Estimated by a model fitted to DFT

formula; symmetry; case; method; result
4H-SiC; -; boron at a carbon site paired with a beryllium interstitial; ML-HSE06; binding energy at E_F = mid-gap 2.05 eV
HfO2; Pca21; Co interstitial [+2], polar orthorhombic; ML-predicted r2SCAN; kinetic barrier to long-range diffusion 2.63 eV